Estimated by a model fitted to DFT

We ran ML-HSE06 on indium in place of one tin atom paired with interstitial nickel in rutile SnO2 (P42/mnm) and found that its pair binding energy (In_Sn(0) + Ni_i(+2) → In_Sn–Ni_i(+2)) is 1.15 eV.
We ran ML-HSE06 on one N atom in place of a host O atom adjacent to the Ag_Al substitutional defect in sapphire (Al2O3) and found that its binding energy (positive if they attract) (Fermi level at the valence band's top) is 2.16 eV.